Machine-learning estimates, not calculations

1. Y2O3, interstitial Si atoms in the +2 charge state, bixbyite: ML-predicted r2SCAN energy barrier for diffusion (excluding formation) 1.76 eV
2. HfSiO4, Re interstitial with charge +2, zircon-type: ML-estimated r2SCAN hopping barrier for long-range diffusion 1.28 eV
3. BN, Cr(i) in charge state +1, hexagonal: ML-estimated HSE06 long-range migration barrier 0.42 eV
4. NiSi2 [Fm-3m], Cd hopping via vacancies, fluorite-type, on Si's site, paired with a vacancy of Si: ML-r2SCAN hopping barrier for long-range diffusion 1.87 eV
5. TiN [Fm-3m], H on N moving with a neighbouring V_N, rock-salt: surrogate r2SCAN energy barrier for diffusion (excluding formation) 2.25 eV
6. Al2O3, +3 state of Sb(i), corundum: ML-predicted HSE06 migration enthalpy 3.16 eV
7. ZnTe [F-43m], C on the Te site paired with a Te vacancy in the 0 charge state, zinc-blende: surrogate r2SCAN activation energy for migration 1.82 eV
8. monoclinic HfO2, diffusing Se interstitials in charge state +6: ML-estimated r2SCAN kinetic barrier to long-range diffusion 2.71 eV
9. In2O3 [Ia-3], interstitial Co diffusion, bixbyite, charge +1: estimated r2SCAN diffusion barrier 0.87 eV
10. CdTe [F-43m], Cr interstitial carrying total charge +3, zinc-blende: ML-r2SCAN long-range migration barrier 0.92 eV
11. litharge-type SnO, S interstitial carrying total charge +2: estimated HSE06 migration energy 1.2 eV
12. α-quartz SiO2, Nb_i with charge +1: surrogate HSE06 migration barrier 0.81 eV
13. rhombohedral LiTaO3, Zr_i [+2]: estimated HSE06 hopping barrier for long-range diffusion 2.27 eV
14. GaP, interstitially diffusing Re in the +2 charge state, zinc-blende: ML-estimated r2SCAN kinetic barrier to long-range diffusion 1.25 eV
15. germanium, 0 state of mobile interstitial Cr: ML-estimated r2SCAN diffusion barrier 0.57 eV
16. zinc-blende InP, diffusing S interstitials carrying total charge -2: ML-r2SCAN diffusion barrier 1.08 eV
17. CaF2 [Fm-3m], interstitial Sb atoms [+1], fluorite-type: surrogate HSE06 migration barrier 1.03 eV
18. bcc Mo, vacancy-assisted Na on Mo sites (with V_Mo): ML-estimated r2SCAN rate-limiting migration barrier 1.57 eV
19. HfZrO4 [Pc], N migration by the interstitial mechanism, ordered ferroelectric, charge -1: surrogate HSE06 migration barrier 1.01 eV
20. ZrSiO4, Se_O + V_O complex with charge +2, zircon-type: surrogate r2SCAN diffusion barrier 2.72 eV
21. wurtzite AlN, Ti_i in the +1 charge state: estimated r2SCAN migration energy 2 eV
22. BeO, vacancy-assisted In on Be sites (with V_Be) in the -3 charge state, wurtzite: surrogate HSE06 long-range migration barrier 2.25 eV
23. ZrO2 [P21/c], selenium migration by the vacancy mechanism, monoclinic, on O's site, paired with a vacancy of O, charge 0: surrogate r2SCAN migration barrier 2.81 eV
24. ZnS [F-43m], Si interstitial with charge -2, zinc-blende: ML-estimated r2SCAN migration barrier 1.01 eV